Surrogate-model predictions

ML-predicted HSE06 gives the nearest-neighbour pair of Sn on the Hf sublattice and Mg at a site normally held by Hf in ferroelectric orthorhombic HfO2 a charge-conserving binding energy for Mg_Hf(0) + Sn_Hf(0) → Mg_Hf–Sn_Hf(0) of 0.42 eV.
surrogate HSE06 gives a complex of Ge in place of one Zn atom and a V_In vacancy in InGaZnO4 (P2/m) (an ordered alloy) a binding energy evaluated at the valence band's top of 0.25 eV.
ML-predicted HSE06 gives Cl on O's site next to interstitial Mn in orthorhombic Si2N2O an energy released by the reaction Cl_O(+1) + Mn_i(+2) → Cl_O–Mn_i(+3) of -1.48 eV.
estimated HSE06 predicts that S on C's site next to W on C's site in 4H-SiC has a reaction energy gain for S_C(+2) + W_C(+1) → S_C–W_C(+3) of -0.74 eV.
ML-HSE06 predicts that Mn on Al's site next to interstitial N in wurtzite AlN has a binding energy (positive if they attract) (Mn_Al(-1) + N_i(0) → Mn_Al–N_i(-1)) of 1.23 eV.
ML-estimated HSE06 gives a complex of a nitrogen atom occupying a boron site and a missing nitrogen atom in h-BN a fixed-charge binding energy (q = -1) of 3.28 eV.
surrogate HSE06 gives a complex of one Nb atom in place of a host La atom and a single Mo atom replacing La at nearest-neighbour separation in A-type La2O3 a binding energy of the +3 complex of 0.3 eV.
estimated HSE06 predicts that C on Al's site next to Mn on Al's site in α-Al2O3 has a charge-conserving binding energy for C_Al(-2) + Mn_Al(-1) → C_Al–Mn_Al(-3) of 0.83 eV.
estimated HSE06 predicts that the B-on-Si substitution adjacent to a single As atom replacing Si in β-Si3N4 has a binding energy of the complex formed via As_Si(+1) + B_Si(-1) → As_Si–B_Si(0) of 0.76 eV.
ML-estimated HSE06 predicts that the nearest-neighbour configuration of a single N interstitial and a single Ag atom replacing Si in SiGe, ordered as zinc blende (the real alloy is random) has a binding energy (positive if they attract) (Ag_Si(0) + N_i(0) → Ag_Si–N_i(0)) of 0.75 eV.
estimated HSE06 predicts that B on Sc's site next to Mg on Sc's site in cubic Sc2O3 (Ia-3) has an association energy for B_Sc(+1) + Mg_Sc(0) → B_Sc–Mg_Sc(+1) of 0.86 eV.
ML-predicted HSE06 predicts that B substituting for Ge as a nearest neighbour of the Mg_Ge substitutional defect in rutile GeO2 (P42/mnm) has a binding energy (positive if they attract) (B_Ge(-1) + Mg_Ge(-1) → B_Ge–Mg_Ge(-2)) of 0.37 eV.
ML-HSE06 gives substitutional Zr on the Si sublattice beside a B atom occupying a Si site in hafnon, HfSiO4 a binding energy (positive if they attract) (Fermi level at the conduction band's bottom) of -0.16 eV.
ML-estimated HSE06 predicts that the In_Zr-C_i complex in monoclinic ZrO2 has a neutral-state association energy of 3.12 eV.
ML-estimated HSE06 predicts that the La_Ga-Na_i pair in β-Ga2O3 (C2/m) has an energy released by the reaction La_Ga(0) + Na_i(+1) → La_Ga–Na_i(+1) of 0.14 eV.
estimated HSE06 gives substitutional La on the Hf site with P substituting for O as its nearest neighbour in Hf0.5Zr0.5O2 in hafnia's polar orthorhombic form, with Hf and Zr in alternate (001) planes a complex binding energy, La_Hf(-1) + P_O(+1) → La_Hf–P_O(0) of 0.58 eV.
estimated HSE06 gives Ti on Ca's site next to interstitial Ca in CaF2 (Fm-3m) a charge-neutral pair binding energy of 1.66 eV.
estimated HSE06 gives the first-neighbour pair formed by a vacancy left by a missing O atom and Ge on the Si sublattice in zircon-type ZrSiO4 a binding energy (positive if they attract) (Ge_Si(0) + v_O(0) → Ge_Si–v_O(0)) of 1.4 eV.
ML-HSE06 gives Be on Zn's site next to P on Zn's site in zinc-blende ZnTe an equilibrium binding energy at the conduction band's bottom of 0.17 eV.
ML-predicted HSE06 predicts that the nearest-neighbour pair of F at a site normally held by O and Y occupying one Si site in alpha-quartz SiO2 (P3221) has a binding energy of the complex formed via F_O(+1) + Y_Si(+1) → F_O–Y_Si(+2) of 1.1 eV.
estimated HSE06 predicts that a Co_i interstitial paired with a nickel atom at an interstitial site in diamond cubic Si (Fd-3m) has a pair binding energy (Co_i(0) + Ni_i(0) → Co_i–Ni_i(0)) of 0.18 eV.
estimated HSE06 predicts that substitutional F on the S site neighboring vanadium in an interstitial position in 2H-molybdenum disulfide has a binding energy Eb (energy released on pairing) for F(S)[0] + vanadium(i)[+] ⇌ (F(S)–vanadium(i))[+] of 0.93 eV.
ML-HSE06 gives Al on C's site next to interstitial vanadium (V, which isn't a vacancy) in C (Fd-3m) a binding energy E_b ((Al_C–vanadiumᵢ)¹⁺ formed from Al_C¹⁻ + vanadiumᵢ²⁺, energy cost of separating the pair) of 3.07 eV.
ML-HSE06 gives manganese replacing an indium atom beside manganese replacing a gallium atom in CuAu-I ordered InGaAs2 (an ordered alloy) a binding energy (positive if they attract) (Fermi level at mid-gap) of 0.1 eV.
surrogate HSE predicts that a vacancy on the O sublattice neighboring a vanadium interstitial in wurtzite ZnO has an association energy (neutral pair from neutral constituents, isolated defects minus complex) of 0.5 eV.
ML-predicted HSE06 predicts that the Ca_In-Cl_P pair in ZB InP has a pair binding energy (Ca_In(-1) + Cl_P(+2) → Ca_In–Cl_P(+1)) of 1.13 eV.
estimated HSE06 gives a Ca atom occupying a Ga site next to a Sc atom occupying a Ga site in wurtzite GaN a pair binding energy (Ca_Ga(-1) + Sc_Ga(0) → Ca_Ga–Sc_Ga(-1)) of 0 eV.
ML-estimated HSE06 predicts that a Hf atom occupying a Mg site paired with substitutional N on the O sublattice in periclase (MgO) has an energy released by the reaction Hf_Mg(+1) + N_O(-1) → Hf_Mg–N_O(0) of 1.11 eV.
surrogate HSE06 predicts that a single In atom replacing B and interstitial Fe on neighbouring sites in zinc-blende BAs has a binding energy in the neutral charge state of 0.17 eV.
ML-predicted HSE06 predicts that a complex of Ge in place of one Ga atom and Mg replacing a Ga atom in zinc-blende GaAs has a binding energy when E_F lies at the valence band's top of 0.29 eV.
ML-estimated HSE06 gives substitutional N on the O sublattice beside Mg replacing a Sn atom in α-SnO (P4/nmm) a binding energy (positive if they attract) (Mg_Sn(0) + N_O(-1) → Mg_Sn–N_O(-1)) of 0.11 eV.
ML-estimated HSE06 gives the nearest-neighbour configuration of one S atom in place of a host O atom and one Al atom in place of a host Ti atom in tetragonal SrTiO3 a binding energy (positive if they attract) (Al_Ti(-1) + S_O(+4) → Al_Ti–S_O(+3)) of 0.92 eV.